ML estimates for possibly hypothetical materials (not first-principles results):

ML-HSE06 run on amorphous As50S43Te7 (remark: a learned potential made the glass) finished: predicted bandgap without tail states = 2.2 eV
ML-HSE06 run on amorphous Si-Ta-La-O (cation ratio Si:Ta:La = 52:44:4) (remark: a learned potential made the glass) finished: predicted band gap (tail states included) = 5.1 eV
ML-HSE06 run on amorphous Si64Sr26Hf10 oxide (remark: a learned potential made the glass) finished: predicted band gap (tail states included) = 5.5 eV
ML-r2SCAN+D3 run on amorphous germanium-selenium-sulfur (14 at.% Ge, 43 at.% Se and 43 at.% S) (remark: a learned potential made the glass) finished: predicted bandgap without tail states = 2.0 eV